ML-r2SCAN gives Sr2Ge3O8 [P21/c, No. 14] an electron–LO-phonon coupling constant α_e of 2.68.
ML-r2SCAN predicts that AgAlTeO [Cc] has an electron–LO-phonon coupling constant α_e of 0.62.